| Crystal | Symmetry | System | Method | Remark | Result |
|---|---|---|---|---|---|
| Sc6SbAs3N2 | C2/m | - | ML-r2SCAN | - | interband ε2 (3 eV) 12.0 |
| Hf3PN | Cmcm | - | ML-r2SCAN | - | interband ε2 (5 eV) 7.91 |
| Rb4Sb2Te9 | C2/c, monoclinic | - | ML-r2SCAN | - | r2SCAN gap without the coupling 1.01 eV |
| CeRhFe6 | P21/c, monoclinic | - | ML-r2SCAN | - | magnetisation 1.585 T |
| Sr2LaRuO6 | P21/c, monoclinic | - | ML-r2SCAN shifted to the HSE06 gap | - | birefringence at 589 nm 0.046 |
| Ti4AuSb2 | I-42d | - | ML-r2SCAN+rVV10 | - | Debye temperature 330 K |
| CoAlP2Se6 | R3 | at 300 K | ML-r2SCAN+rVV10 | - | isochoric heat capacity 1.69 MJ/(m³ K) |
| a-B22Fe23H48Si7 (1.727 g/cc) | - | - | ML-r2SCAN+rVV10 | a learned potential made the glass; the potential biases the coordination | mean coordination 6.1 |